Machine-learning estimates, not calculations

[surrogate hybrid DFT (HSE06)] HfO2 (hafnium(IV) oxide) (Pca21), arsenic–silicon defect pair (As_Hf–Si_Hf): complex binding energy (positive if bound) for As_Hf^{+} + Si_Hf^{0} → (As_Hf-Si_Hf)^{+} = 0.76 eV
[ML-estimated hybrid DFT (HSE06)] α-aluminum(III) oxide (R-3c), yttrium–zirconium defect pair (Y_Al–Zr_Al): complex binding energy (positive if bound) for neutral defects = 0.36 eV
[estimated hybrid DFT (HSE06)] 4H-carborundum (P63mc), copper–germanium defect pair (Cu_C–Ge_Si): complex binding energy (positive if bound) for Fermi level at the conduction band minimum = -0.05 eV